W2SnZn4 (Cmmm) by ML-r²SCAN -> interband part of Im ε(ω) at a photon energy of 2 eV 16.7
Mg3RhAg2In3 (R3m) by ML-r²SCAN -> interband part of Im ε(ω) at a photon energy of 2 eV 15.1
IrRh2Mg3Y3 (P-62m) by ML-r²SCAN -> interband part of Im ε(ω) at a photon energy of 2 eV 20.1
Ru5Sr2Si4 (Fmmm) by ML-r²SCAN -> interband part of Im ε(ω) at a photon energy of 2 eV 11.4